compound; method; remark; valence band discontinuity ΔEv (positive if higher in the first layer) [eV]
Hg0.3125Cd0.25Mg0.4375S0.6875Se0.3125/InAs heterojunction, pseudomorphic on InP(001); ML-HSE06 + SOC; this method failed a lab check; -1.31
In0.75Al0.0625Ga0.1875P/CdS1−xSex (x = 0.5625) heterojunction, pseudomorphic on AlAs0.4375Sb0.5625(001); ML-HSE06 + SOC; this method failed a lab check; 0.63
AlAs0.0625P0.9375/In0.125Al0.875As on GaAs(001); ML-HSE06 + SOC; this method failed a lab check; -0.45
GaAs1−xSbx (x = 0.3125)/InxGa1−xP (x = 0.625) heterojunction, pseudomorphic on GaP0.5Sb0.5(001); ML-HSE06 + SOC; this method failed a lab check; 0.72
In0.1875Al0.1875Ga0.625N/InxAl1−xN (x = 0.125) heterojunction, pseudomorphic on Al0.75Ga0.25N(10−10); ML-HSE06 + SOC; this method failed a lab check; 0.60
ZnxCd1−xTe (x = 0.0625)/Hg0.375Cd0.625S0.3125Te0.6875 heterojunction, pseudomorphic on CdTe(110); ML-HSE06 + SOC; this method failed a lab check; -0.08
In0.375Ga0.625As0.6875Sb0.3125/In0.4375Al0.5625As0.5Sb0.5 heterojunction, pseudomorphic on In0.5625Ga0.4375As(001); ML-HSE06 + SOC; this method failed a lab check; 0.08
In0.3125Ga0.6875As0.1875Sb0.8125/In0.25Al0.6875Ga0.0625P0.3125Sb0.6875 on In0.215Ga0.785As(001); ML-HSE06 + SOC; this method failed a lab check; 0.55
InAs/AlxGa1−xAs (x = 0.0625) heterojunction, pseudomorphic on In0.3125Al0.6875As(001); ML-HSE06 + SOC; this method failed a lab check; 0.16
In0.3125Ga0.6875As/In0.3125Al0.6875As0.625P0.375 on InP(001); ML-HSE06 + SOC; this method failed a lab check; 0.44
AlxGa1−xP (x = 0.75)/AlxGa1−xP (x = 0.625) heterojunction, pseudomorphic on GaAs(001); ML-HSE06 + SOC; this method failed a lab check; -0.08
Ge1−xSnx (x = 0.125)/Si1−xGex (x = 0.8125) heterojunction, pseudomorphic on GaAs(001); ML-HSE06 + SOC; this method failed a lab check; 0.41
InxAl1−xAs (x = 0.4375)/GaAs1−xSbx (x = 0.375) heterojunction, pseudomorphic on InP(110); ML-HSE06 + SOC; this method failed a lab check; -0.67
InxAl1−xP (x = 0.875)/Al0.375Ga0.625As0.625Sb0.375 heterojunction, pseudomorphic on In0.1875Al0.8125As(001); ML-HSE06 + SOC; this method failed a lab check; -0.76
AlxGa1−xAs (x = 0.4375)/Si1−xGex (x = 0.25) heterojunction, pseudomorphic on Ge(001); ML-HSE06 + SOC; this method failed a lab check; -0.30
GaAs1−xSbx (x = 0.1875)/ZnS1−xTex (x = 0.25) heterojunction, pseudomorphic on Ge(001); ML-HSE06 + SOC; this method failed a lab check; 0.92